Task: estimate the ML-DFT-r2SCAN result for tetragonal PaCaSb2 in P4/mmm.
Answer: plasma energy ħω_p (r2SCAN) 2.27 eV

Q: What does ML-r²SCAN+D3 give for GaSiSeS glass (atomic ratio Ga:Si:Se:S = 41:3:43:13) (remark: a learned potential made the glass)?
A: The formation energy per atom is -0.64 eV/atom.

Task: estimate the ML-r²SCAN+U result for orthorhombic Al2GeSiAs2O12 in Pmmn (temp. 300 K).
Answer: lattice thermal conductivity κ_pure of isotopically pure material 27.1 W m⁻¹ K⁻¹

Task: estimate the ML-DFT-r2SCAN result for triclinic K2Lu14B48Os7Ru in P-1.
Answer: predicted electronic band gap 0.00 eV